All values below are estimates from a machine-learned model of what the named method would give, not calculations or measurements. Some random noise has been added.

The relaxed work of separation obtained with surrogate DFT-r2SCAN for the Ga (010)/SiC (11-20) (4H type) interface with 1.4e15 atoms/cm² of Mg (remark: not checked against measurements) is about 1.8 J/m².
For Ru on Sn's site next to interstitial Co in rutile SnO2 (P42/mnm), the surrogate DFT-HSE06 pairing energy (neutral pair from neutral constituents, energy cost of separating the pair) is 2.7 eV.
With exchange and correlation described by surrogate DFT-r2SCAN, the minimum segregation energy (interface minus semiconductor interior, at the most favourable site) for substitutional Zn at the interface of HfGe₂ on Si (110) (remark: an idealized interface) is -1.7 eV.
Based on surrogate DFT-r2SCAN, the relaxed adhesion energy (work per area to split the interface, minimized over which surface keeps the impurity) for Bi (0001) deposited over F at a dose of 9.8e14 cm^-2 on rhombohedral oxyfluoride-structured YOF (0001) (remark: not checked against measurements) is estimated at 0.45 J/m².
Note that the surrogate DFT-HSE06 pairing energy for neutral defects (isolated defects minus complex) for the Fe_{Si}–Ge_{Si} center in Si is 0.44 eV.
The predicted binding energy of the complex (neutral defects, isolated defects minus complex) for the Ni–Ga complex (Ni(Si)–Ga(Si)) in zinc blende Si0.5Ge0.5 (modeled as an ordered alloy), using surrogate DFT-HSE06, is 0.50 eV.
At the surrogate DFT-HSE06 level, the binding energy E_b (positive if bound) for neutral defects for the complex formed by P on the O site and interstitial Ni in rock salt magnesium monoxide is about 5.0 eV.
Using surrogate DFT-HSE06, we find that the incremental interstitial binding energy for silicon (Si) containing one Au atom in an interstitial position attached to a vacancy whose nearest neighbours include three Ge (remark: all defects neutral) is about 5.39 eV.
